Estimates from a network trained on simulations for real and hypothetical materials (not first-principles results):

When NbPbSbSe7 (space group Cmmm, #65) is calculated with ML-r2SCAN+rVV10, the magnetization M is 0.00 μB/atom.